# Surrogate-model predictions for real and hypothetical materials (not first-principles results)

NaAuC2 (space group P4/mmm), (102) surface, from the bulk band edges; ML-hybrid DFT (HSE06); ionization potential: 5.6 eV
RbSc4Ag3O8 (space group P-3m1, no. 164), (10-12) slab, from the bulk band edges; ML-hybrid DFT (HSE06); ionization potential: 5.1 eV
Tb2NiGe4O12 (space group Amm2, no. 38), (111) slab, from the bulk band edges; ML-DFT (r2SCAN) (remark: 4f levels left out); ionization potential: 6.8 eV
indium sulphide (In2S3) (space group Pbca, no. 61), (010) slab, from the bulk band edges; ML-hybrid DFT (HSE06); ionization potential: 7.1 eV